Estimates, from a fitted model

For each compound: ML-estimated thermal conductivity [W m⁻¹ K⁻¹]; ML-estimated volume per atom [Å³/atom]
LuBiTe3 | 0.91, 33
AgBiO2 | 1.75, 17.5
SnInTe3 | 0.56, 33
CuCo1.2Sn0.8S4 | 2.20, 17.8
cubic AuCr0.78Sn1.22Se4 (space group Fd-3m) | 0.72, 24
Bi2Te0.18S2.82 | 0.68, 26
Zn0.84Be0.04Mg0.114Mn0.006Se | 3.92, 23
Y2(CS3)3 | 2.39, 23
BeS0.95Sr0.05 | 22.7, 15.1
Cs6Sb4PbI4Cl18 | 0.280, 36
CdFe2Te4 | 2.15, 27
Sr4ErB3O10 | 1.56, 13.5
Na3HSO3 | 1.52, 13.7
Fe1.92Mn0.08SiO4 | 2.93, 10.9
Zn2GeS4 | 3.53, 21
Mn1.95Co0.05SiO4 | 3.15, 11.5